Predictions of a model fitted to DFT.

[ML-r2SCAN] ReTa on amorphous Al2O3 (remark: a learned potential made the glass; this method failed a lab check): effective work function = 3.9 eV
[ML-r2SCAN] crystalline Au3Ni gate on a-ZrO2 (remark: a learned potential made the glass; this method failed a lab check): effective work function = 4.8 eV
[ML-r2SCAN] Ni3Pt gate on a-HfO2, with 7 O/nm² at the interface (remark: a learned potential made the glass; this method failed a lab check): effective work function = 5.7 eV
[ML-r2SCAN] crystalline TlTiN2 gate on a-Al2O3 (remark: a learned potential made the glass; this method failed a lab check): effective work function = 4.1 eV
[ML-r2SCAN] BeIn gate on a-Al2O3 (remark: a learned potential made the glass; this method failed a lab check): effective work function = 3.8 eV
[ML-r2SCAN] Sc3Ir gate on a-SiO2 (remark: a learned potential made the glass; this method failed a lab check): effective work function = 3.3 eV
[ML-r2SCAN] Ru3Nb gate on a-Al2O3, with 4.5 O/nm² at the interface (remark: a learned potential made the glass; this method failed a lab check): effective work function = 4.8 eV
[ML-r2SCAN] crystalline W3AgN4 gate on a-Al2O3 (remark: a learned potential made the glass; this method failed a lab check): effective work function = 4.8 eV
[ML-r2SCAN] crystalline Tl3Lu gate on a-HfO2 (remark: a learned potential made the glass; this method failed a lab check): effective work function = 3.5 eV
[ML-r2SCAN] crystalline NbZrN2 gate on a-SiO2 (remark: a learned potential made the glass; this method failed a lab check): effective work function = 3.9 eV
[ML-r2SCAN] crystalline MgTi gate on a-Al2O3 (remark: a learned potential made the glass; this method failed a lab check): effective work function = 3.5 eV
[ML-r2SCAN] crystalline Zr3AlN4 gate on a-ZrO2, with 4.5 O/nm² at the interface (remark: a learned potential made the glass; this method failed a lab check): effective work function = 3.8 eV